Estimated by a model fitted to DFT

We ran surrogate r2SCAN+rVV10 on the Ti(0001)/WSi2(101) (molybdenum disilicide structure) interface (remark: this method has passed no lab check, and failed one on pairs that react) and found that its interfacial cleavage energy is 4.52 J/m².

We ran surrogate r2SCAN+rVV10 on a ZnSe(110)/Ca3SiO(100) stack and found that its work of separation (WoS) is 1.07 J/m².

We ran surrogate r2SCAN+rVV10 on a TaGe2(10-11)/Sb2Te3(0001) stack (remark: this method failed a lab check: work of separation) and found that its work of separation (WoS) is 0.97 J/m².

When Fm-3m Au(110) on I4/mmm Ba2ZrO4(110) is calculated with surrogate r2SCAN+rVV10 (remark: this method failed a lab check: work of separation), the work of separation (WoS) is 0.94 J/m².

When a MgPd(110)/TiGa3(112) stack is calculated with surrogate r2SCAN+rVV10, the work of separation (WoS) is 2.43 J/m².

When an Al(110)/In6S7(100) stack is calculated with surrogate r2SCAN+rVV10 (remark: this method failed a lab check: work of separation), the work of separation (WoS) is 1.26 J/m².

When a BaSnO3(110)/Sr3BiN(110) stack is calculated with surrogate r2SCAN+rVV10, the work of separation (WoS) is 1.32 J/m².

When a Tm(0001)/rhombohedral Ga2O3(0001) stack is calculated with surrogate r2SCAN+rVV10 (remark: this method failed a lab check: work of separation), the work of separation (WoS) is 3.16 J/m².

When I4/mcm Zr2Si(001) on P4/mmm TiAl(101) is calculated with surrogate r2SCAN+rVV10, the work of separation (WoS) is 3.36 J/m².

We ran surrogate r2SCAN+rVV10 on a LiF(100)/SrSnO3(010) stack and found that its work of separation (WoS) is 1.22 J/m².

We ran surrogate r2SCAN+rVV10 on a TiTe2(0001)/K2PdCl6(111) stack (remark: this method failed a lab check: work of separation) and found that its work of separation (WoS) is 0.23 J/m².

We ran surrogate r2SCAN+rVV10 on a Sm(0001)/ThN(100) stack and found that its work of separation (WoS) is 2.17 J/m².

When a NdPt2(100)/AgCuS(010) stack is calculated with surrogate r2SCAN+rVV10 (remark: this method failed a lab check: work of separation), the work of separation (WoS) is 2.31 J/m².

We ran surrogate r2SCAN+rVV10 on a CuAl2(101)/YPtSb(110) stack (remark: this method failed a lab check: work of separation) and found that its work of separation (WoS) is 2.04 J/m².

When an Al(110)/LaOF(101) stack is calculated with surrogate r2SCAN+rVV10 (remark: this method failed a lab check: work of separation), the work of separation (WoS) is 1.04 J/m².

When a TiTc(110)/HoTe(100) stack is calculated with surrogate r2SCAN+rVV10, the work of separation (WoS) is 2.26 J/m².